Q: What does an ML model of the study of adsorption in HSE06+D4 (starting from r2SCAN+rVV10's structures) give for the (22-1) surface of Mg3Sb2As4 (space group Cm)?
A: The CH3 adsorption energy (HSE06+D4) is 0.42 eV.

Task: estimate the ML model of the study of adsorption in HSE06+D4 (starting from r2SCAN's structures) result for the (001) surface of PdCu47Sn6 (space group P1).
Answer: CO adsorption energy (HSE06+D4) -0.52 eV

Q: What does an ML model of the study of adsorption in HSE06 (starting from r2SCAN's structures) give for the (101) surface of VFePd6 (space group P4/mmm)?
A: The sulfur adsorption energy calculated with the HSE06 hybrid functional is -2.22 eV.

Task: estimate the ML-RPBE result for the (110) surface of RhIn (space group Pm-3m).
Answer: DFT-RPBE OH adsorption energy 0.54 eV

Task: estimate the ML model of the study of adsorption in HSE06+D4 (starting from r2SCAN's structures) result for the (010) surface of barium indate (space group Ima2).
Answer: H* adsorption energy ΔE_ads (hybrid DFT, HSE06+D4) -1.24 eV

Q: What does an ML model of the study of adsorption in HSE06 (starting from r2SCAN's structures) give for the (3-2-12) surface of BaTi(BO3)2 (space group R-3)?
A: The adsorption energy E_ads of H2O calculated with the HSE06 hybrid functional is -0.68 eV.

Q: What does ML-BEEF-vdW, on RPBE's structures give for the (100) surface of HfZr5C3 (space group Cmmm)?
A: The BEEF-vdW adsorption energy of CO is -3.22 eV.

Task: estimate the ML model of the study of adsorption in HSE06+D4 (starting from r2SCAN+rVV10's structures) result for the (100) surface of BaLa2ZnS5 (space group I4/mcm).
Answer: O* adsorption energy ΔE_ads (hybrid DFT, HSE06+D4) 1.14 eV

Task: estimate the ML-r²SCAN result for the (001) surface of La8CoIrAu2 (space group P2/m).
Answer: C adsorption energy (r2SCAN) 2.17 eV

Task: estimate the ML-r²SCAN result for the (0001) surface of YNb2Ge2 (space group P-3m1).
Answer: H adsorption energy (r2SCAN) -1.14 eV

Q: What does ML-r²SCAN give for the (102) surface of FeCoAl2 (space group P4/mmm)?
A: The H adsorption energy (r2SCAN) is -0.74 eV.

Task: estimate the ML-RPBE result for the (131) surface of Zr8TaMn3Nb3Re (space group Fmm2).
Answer: RPBE adsorption energy of N -2.54 eV

Task: estimate the ML model of the study of adsorption in HSE06 (starting from r2SCAN's structures) result for the (0001) surface of ordered Mg0.8Zn0.2S (space group R3m).
Answer: adsorption energy E_ads of CO calculated with the HSE06 hybrid functional -0.33 eV

Q: What does ML-r²SCAN give for the (11-20) surface of BaMg5CuRh8 (space group R3m)?
A: The *NH3 adsorption energy ΔE from r2SCAN is -1.05 eV.

Q: What does an ML model of the study of adsorption in HSE06+D4 (starting from r2SCAN's structures) give for the (130) surface of Gd3Cu3Ru (space group Cmcm)?
A: The H* adsorption energy ΔE_ads (hybrid DFT, HSE06+D4) is -1.04 eV.

Task: estimate the ML-r²SCAN result for the (010) surface of ZnAl2As2Te (space group Pca21).
Answer: *COOH adsorption energy ΔE from r2SCAN 0.11 eV

Q: What does ML-RPBE give for the (221) surface of Y6Ru5Cu (space group Cmmm)?
A: The RPBE adsorption energy of O is -1.96 eV.

Task: estimate the ML-RPBE result for the (001) surface of Ni2AgGa (space group P4/mmm).
Answer: RPBE adsorption energy of O 1.52 eV

Task: estimate the ML-r²SCAN result for the (100) surface of Ti2PbO6 (space group Pmma).
Answer: O adsorption energy (r2SCAN) 3.44 eV

Q: What does ML-BEEF-vdW, on RPBE's structures give for the (131) surface of Nb6N5 (space group C2/m)?
A: The ΔE_ads of H* (DFT, BEEF-vdW) is -0.35 eV.

Task: estimate the ML-BEEF-vdW, on RPBE's structures result for the (112) surface of NbIr3 (space group I4/mmm).
Answer: BEEF-vdW adsorption energy of CO -1.95 eV

Task: estimate the ML-RPBE result for the (102) surface of CoAgGa2 (space group P4/mmm).
Answer: DFT-RPBE CO adsorption energy -1.08 eV

Task: estimate the ML-RPBE result for the (10-11) surface of MoTe (space group R-3).
Answer: RPBE adsorption energy of H 0.23 eV

Task: estimate the ML-RPBE result for the (112) surface of Sc5Ge3 (space group I4/mcm).
Answer: RPBE adsorption energy of N -2.58 eV

Task: estimate the ML-BEEF-vdW, on RPBE's structures result for the (001) surface of Pr2ThSe5 (space group Pnma).
Answer: ΔE_ads of H* (DFT, BEEF-vdW) 0.88 eV

Task: estimate the ML-RPBE result for the (170) surface of Ir3Si2 (space group Cmcm).
Answer: DFT-RPBE CH3 adsorption energy 0.49 eV

Task: estimate the ML model of the study of adsorption in HSE06+D4 (starting from r2SCAN's structures) result for the (110) surface of ordered SMo0.5W0.5 (space group Fm-3m).
Answer: CO adsorption energy (HSE06+D4) -1.72 eV

Task: estimate the ML-RPBE result for the (001) surface of NaMgFeAs2NbO8 (space group C2/m).
Answer: RPBE adsorption energy of O 1.55 eV

Q: What does ML-RPBE give for the (001) surface of Cs2KOsO6 (space group P-42_1m)?
A: The RPBE adsorption energy of O is 2.84 eV.

Task: estimate the ML-r²SCAN result for the (001) surface of SrRuP (space group P4/nmm).
Answer: *H2O adsorption energy ΔE from r2SCAN -0.74 eV

Q: What does an ML model of the study of adsorption in HSE06 (starting from r2SCAN's structures) give for the (311) surface of Ho2PdO4 (space group Cmce)?
A: The fluorine adsorption energy calculated with the HSE06 hybrid functional is -0.47 eV.

Q: What does ML-r²SCAN give for the (210) surface of PrCZn (space group Pnma)?
A: The *OH adsorption energy ΔE from r2SCAN is -1.82 eV.